Estimates, from a fitted model

Columns: ML-estimated formation enthalpy [eV/atom]; ML-estimated mean atomic volume [Å³ per atom]
Pmmm PoBr2 -0.44, 34.1
ThCO4 (No. 141) -2.9, 13.02
Mg6USb6 -0.49, 27.6
CaPuO3 -3.5, 14.34
Cs2NaPuBr6 -2.1, 37.2
Na2US3 -1.7, 22.9
Th2MnN3 (No. 71) -1.6, 14.56
LaAm4Se5 -2.1, 26.3
KEu2UHO7 -3.0, 14.27
UIn3Ni3 -0.29, 18.08
U2ZrH4O10 -2.5, 12.66
PaP -1.4, 21.9
ThTiO4 -3.7, 13.19
ThSbBr -1.4, 29.1
Th0.9Ta0.1Cl4 -2.3, 27.1
PaI5 -1.0, 43.4